Properties predicted by machine learning:

| formula | space group | case | method | remark | result |
|---|---|---|---|---|---|
| melt-quenched amorphous (Bi$_2$O$_3$)$_{0.285}$(CaO)$_{0.54}$(Y$_2$O$_3$)$_{0.175}$ | - | - | ML-r2SCAN+rVV10 | a learned potential made the glass | formation energy -2.52 eV per atom |
| Mn$_3$VTe$_4$(331) slab | P$\bar{4}$3m | from the bulk band edges | ML-r2SCAN+rVV10 | - | ionization energy 5.26 eV |
| Ir$_3$Ni$_2$ | R$\bar{3}$m | - | ML-r2SCAN | - | plasma energy 6.70 eV |
| melt-quenched amorphous Si$_{71}$B$_{12}$N$_{17}$ (at.%, mass density 2.589 g cm⁻³) | - | - | ML-r2SCAN | a learned potential made the glass | total dielectric constant (electronic + ionic) 18.3 |
| Co$_5$Pt$_4$ | I4/mmm | neutral cobalt vacancy defect ($\mathrm{v_{Co}}$), in the cobalt-rich limit | ML-r2SCAN | - | defect formation enthalpy ΔH$_f$ 1.34 eV |
| In2BiP3O12 | P63/m | - | ML-r2SCANh | - | ε$_s$ 10.6 |
| Mg$_4$Cd$_5$Ga$_2$Hg$_2$Se$_{14}$ | C2/m | - | ML-r2SCAN+rVV10 | - | modulus of rigidity 14.9 GPa |
| AuCrO$_2$ | R$\bar{3}$m | - | ML-HSE06 | - | estimated band gap E$_g$ 2.12 eV |
| dinickel silicide | Pmmn | - | ML-r2SCAN | - | bulk resistivity at room temperature 12.7 μΩ-cm |
| ordered Mg$_{0.5}$Cd$_{0.5}$S | Pmc2$_1$ | sulfur vacancy defect ($\mathrm{v_{S}}$) | ML-DD-RSH-CAM | further charges may be stable | ε(0/-) − E$_v$ 3.99 eV |
| Si$_{10}$PbC$_9$(110) slab | P4$_2$/n | - | ML-r2SCAN | - | surface energy 1.86 J/m^2 |
| Al7BN8 | P3m1 | Mg on B's site | ML-HSE06 | further charges may be stable | ε(+/0) − E$_v$ 0.35 eV |
| α-Ga$_2$O$_3$(0001) covered by PdZn | - | - | ML-r2SCAN | - | interfacial energy σ 1.56 J/m^2 |
| Zn4HfCo5 | P4/mmm | - | ML-r2SCAN | - | plasma energy 3.08 eV |
| Li$_2$Sn(SeH)$_6$ | P2$_1$/c | - | ML-HSE06 | - | ε$_{inf}$ 4.23 |
| CeZr$_2$O$_6$ | C2/c | - | ML-HSE06 | - | ε$_s$ 26.9 |